Note: every value here is a machine-learned estimate of the named method's result; none was calculated or measured. Some random noise has been added.

The defect-pair binding energy for Ru occupying one Ge site and the Br_Ge substitutional defect in adjacent positions in the SiGe (F-43m) lattice (remark: all defects neutral), according to estimated HSE06, is 1.48 eV.
Evaluating the total binding energy (fully separated minus clustered, neutral charge states throughout) for a complex of one vacancy and two Al and two P on adjoining lattice sites in germanium with estimated HSE06 gives 3.5 eV.
In estimated r2SCAN, the best-site segregation energy associated with Si on the Ge sublattice at an interface site in the EuSi2 (ThSi2 type)/Ge(110) stack (remark: an idealized interface) is -0.35 eV.
The estimated r2SCAN impurity-modified work of separation for Na(110) in contact with Sn-ended 211 MAX-type Zr2SnC(0001) across an interface containing S at 13.8 atoms per nm² (remark: not checked against measurements) is about 0.15 J/m².
For a system consisting of an interstitial Ru atom at an interface site in the Ru2Si (Co2Si type)/SiGe(001) stack (remark: an idealized interface), the estimated r2SCAN segregation energy (final minus initial energy as the dopant leaves the semiconductor interior for the best interface site) is -2.25 eV.
Modelling Ni at an interstitial site located at the Si(110)/HfMo2 boundary (remark: an idealized interface) with estimated r2SCAN, one finds that the segregation energy (minimum dopant energy over interface sites minus its energy within the semiconductor) is -2.4 eV.
The pairing energy (isolated neutral defects minus neutral pair, positive if bound) for the 1NN complex of the Ta_Si substitutional defect with N at an interstitial site in SiGe, according to estimated HSE06, is 2.5 eV.
The short answer is that the estimated r2SCAN+rVV10 interfacial work of separation (both surfaces relaxed, impurity retained by the one that binds it more strongly) for an overlayer of Ag(001) on anti-rutile-type Ti2N(101) with H at an areal density of 4.1 nm^-2 at the buried interface (remark: this method has passed no lab check, and failed one on pairs that react) is 2.1 J/m².
Our estimated HSE06 estimate of the binding energy (energy released when two neutral defects form a neutral pair) for the Cl interstitial immediately neighbouring In at a site normally held by Al in zinc-blende AlAs is about 0.49 eV.
Using estimated HSE06, we find that the neutral-state binding energy for substitutional Zn in the first coordination shell of the Nb interstitial in Ge is 2.1 eV.
In this work, the dopant segregation energy for one In atom in place of a host Si atom at the interface of Ta3Sn on Si(110) (remark: an idealized interface) at the estimated r2SCAN level is -1.7 eV.
The estimated r2SCAN value of the segregation energy (best interface site versus semiconductor bulk, negative values favour pile-up) for Bi occupying one Si site placed at the amorphous Al2Mg2O5-on-Si(001) interface (remark: an idealized interface; a learned potential made the glass) is -1.0 eV.
Property: defect-pair binding energy (all species neutral, positive for attraction); system: a complex of Ga substituting for W and the vanadium adatom at nearest-neighbour separation in monolayer WS2; estimated HSE06 value: 3.7 eV.
Entry for the Sn_Si substitutional defect where TiAl2 meets Si(110) (remark: an idealized interface): estimated r2SCAN segregation energy (best interface site versus semiconductor bulk, negative values favour pile-up) = about -0.23 eV.
The estimated HSE06 number for the capture energy (drop in energy on adding one neutral interstitial to the neutral cluster) of the Ta interstitial held at the vacancy-dopant cluster BiV in germanium is 2.9 eV.
Method: estimated r2SCAN; property: bulk-to-interface transfer energy (dopant energy at the best interface site minus that in the semiconductor); structure: a single Bi atom replacing Si at the Si(111) face beneath a layer of NbAl3 (D022) (remark: an idealized interface); value: -1.7 eV.
The estimated r2SCAN best-site segregation energy (interface minus semiconductor interior) for an interface between Lu3Si5 and Ge(001) containing a single Mn interstitial (remark: an idealized interface) is -3.82 eV.
For the defect-defect binding energy for monolayer WS2 containing one Pd atom in place of a host W atom and an added Cr atom on top of the layer as nearest neighbours (remark: all defects neutral), the estimated HSE06 value is 5.19 eV.
